Machine-learning estimates, not calculations

compound, functional, work of separation W_sep [J/m^2]
Pbcn CaNb2O6(010) on C2/c BiVO4(010), ML-estimated r2SCAN+rVV10, 1.61